Estimated by a model fitted to DFT

HfRu(100) (Pm-3m) on an AlAs(110) (F-43m) substrate; surrogate r2SCAN+rVV10 (remark: this method failed a lab check: work of separation); work of separation per unit area 3.15 J/m2
ScF₃(110) (Pm-3m) on a NaCl(100) (Fm-3m) substrate; surrogate r2SCAN+rVV10; work of separation per unit area 0.26 J/m2
SnNb₂O₆(100) (C2/c) on a HfO₂(210) (Pca2₁) substrate; surrogate r2SCAN+rVV10; work of separation per unit area 0.79 J/m2
NaTmS₂(10-14) (R-3m) on an InS(100) (Pnnm) substrate; surrogate r2SCAN+rVV10; work of separation per unit area 0.42 J/m2
Sb(0001) deposited on CaO(110) (rock salt structure); surrogate r2SCAN+rVV10 (remark: this method failed a lab check: a work of adhesion's change between two substrates); interface separation energy 0.65 J/m2
Sr₃V₂O₈(01-12) (R-3m) on a Sr₃P₂O₈(01-12) (R-3m) substrate; surrogate r2SCAN+rVV10; work of separation per unit area 1.99 J/m2
ScPdSb(110) (F-43m) on a CaP(10-10) (P-62m) substrate; surrogate r2SCAN+rVV10; work of separation per unit area 1.64 J/m2
P63/m Nb3S4(11-20) on P-3m1 TiTe2(0001); surrogate r2SCAN+rVV10; work of separation per unit area 0.33 J/m2
Ir₃Si(101) (I4/mcm) on a Nb₃B₂(100) (P4/mbm) substrate; surrogate r2SCAN+rVV10; work of separation per unit area 5.43 J/m2
RhSi(111) (P2₁3) on a SrGa₂Te₄(010) (Cccm) substrate; surrogate r2SCAN+rVV10 (remark: this method failed a lab check: work of separation); work of separation per unit area 1.37 J/m2
ThSe(100) (Fm-3m) on a TiGe₂(001) (Fddd) substrate; surrogate r2SCAN+rVV10; work of separation per unit area 1.93 J/m2
CdS(100) (F-43m) on a Li₂S(110) (Fm-3m) substrate; surrogate r2SCAN+rVV10; work of separation per unit area 0.59 J/m2
Fm-3m ThGe(100) on P63/mmc WS2(0001); surrogate r2SCAN+rVV10 (remark: this method failed a lab check: work of separation); work of separation per unit area 0.55 J/m2
TiO₂(101) (P4₂/mnm) on a MgCN₂(11-20) (R-3m) substrate; surrogate r2SCAN+rVV10; work of separation per unit area 0.89 J/m2
SrIn₂O₄(001) (Pnma) on a CsPbF₃(100) (Pm-3m) substrate; surrogate r2SCAN+rVV10; work of separation per unit area 1.02 J/m2
AlPO₄(10-10) (P3₁21) on a HfZrO₄(10-2) (P2₁) [ferroelectric hafnia (210)] substrate; surrogate r2SCAN+rVV10; work of separation per unit area 1.58 J/m2